Calculated results with some random noise added

| Compound | Symmetry | System | Functional | Remark | Association energy for Zr_Hf(0) + v_Hf(-4) → Zr_Hf–v_Hf(-4) [eV] |
|---|---|---|---|---|---|
| HfO2 | Pca21 | Hf vacancy and one Zr atom in place of a host Hf atom side by side | approximate HSE06 | Zr_Hf–v_Hf(-4) may not be converged; Zr_Hf–v_Hf can rearrange into a lower defect; v_Hf(-4) may not be converged; v_Hf can rearrange into a lower defect | -0.32 |